Surrogate-model predictions

{"compound": "HfO2", "space_group": "Pca21", "system": "S migration by the interstitial mechanism, polar orthorhombic, charge 0", "method": "surrogate HSE06", "migration barrier [eV]": 1.03}